BiNi2AlO6 (Pca21)
functional: ML-r2SCAN+U
remark: without LO-TO splitting
highest zone-center phonon: 680 cm⁻¹

Y3Ge5ON9 (Pbcm)
functional: ML-r2SCAN
remark: without LO-TO splitting
highest zone-center phonon: 913 cm⁻¹

RuSnCaO6 (P-31c)
functional: ML-r2SCAN
remark: without LO-TO splitting
highest zone-center phonon: 693 cm⁻¹

InSmSr2Se5 (Cmc21)
functional: ML-r2SCAN+rVV10
remark: without LO-TO splitting
highest zone-center phonon: 251 cm⁻¹

BaSe (Fm-3m)
functional: ML-r2SCAN+rVV10
remark: without LO-TO splitting
highest zone-center phonon: 114 cm⁻¹

RhBiCa3O6 (R-3c)
functional: ML-r2SCAN
remark: without LO-TO splitting
highest zone-center phonon: 595 cm⁻¹

SnRh2 (I4/mcm)
functional: ML-r2SCAN
remark: without LO-TO splitting
highest zone-center phonon: 230 cm⁻¹

Hf2Pt2AlSb (I-42d)
functional: ML-r2SCAN
remark: without LO-TO splitting
highest zone-center phonon: 297 cm⁻¹

Ba3YRhO6 (R-3c)
functional: ML-r2SCAN
remark: without LO-TO splitting
highest zone-center phonon: 543 cm⁻¹

La4O4BrCl3 (P4mm)
functional: ML-r2SCAN
remark: without LO-TO splitting
highest zone-center phonon: 471 cm⁻¹

YLaSe3 (Pnma)
functional: ML-r2SCAN
remark: without LO-TO splitting
highest zone-center phonon: 223 cm⁻¹

LuBeLa3S7 (P63)
functional: ML-r2SCAN
remark: without LO-TO splitting
highest zone-center phonon: 499 cm⁻¹

ThTe5 (Cm)
functional: ML-r2SCAN+rVV10
remark: without LO-TO splitting
highest zone-center phonon: 176 cm⁻¹

MgV2O10P2 (P1)
functional: ML-r2SCAN
remark: without LO-TO splitting
highest zone-center phonon: 1141 cm⁻¹

Ni4Tl3Ti2O12 (Imma)
functional: ML-r2SCAN+U
remark: without LO-TO splitting
highest zone-center phonon: 674 cm⁻¹

Cu5In2ZnV3S6O5 (P-1)
functional: ML-r2SCAN
remark: without LO-TO splitting
highest zone-center phonon: 660 cm⁻¹

Ba2RhH5 (I4mm)
functional: ML-r2SCAN
remark: without LO-TO splitting
highest zone-center phonon: 1648 cm⁻¹

Cu3NiO8 (R-3m)
functional: ML-r2SCAN+U+rVV10
remark: without LO-TO splitting
highest zone-center phonon: 722 cm⁻¹

Ca5Ge2N6 (P21)
functional: ML-r2SCAN
remark: without LO-TO splitting
highest zone-center phonon: 754 cm⁻¹

Zr3La (P4/mmm)
functional: ML-r2SCAN
remark: without LO-TO splitting
highest zone-center phonon: 167 cm⁻¹

Li2B12H12 (Fm-3)
functional: ML-r2SCAN
remark: without LO-TO splitting
highest zone-center phonon: 2704 cm⁻¹

CdLi2SiTe2S2 (C2)
functional: ML-r2SCAN
remark: without LO-TO splitting
highest zone-center phonon: 489 cm⁻¹

Mn4Mg4NdSrSi5 (R3m)
functional: ML-r2SCAN
remark: without LO-TO splitting
highest zone-center phonon: 353 cm⁻¹

PdAgRbO2 (Immm)
functional: ML-r2SCAN
remark: without LO-TO splitting
highest zone-center phonon: 568 cm⁻¹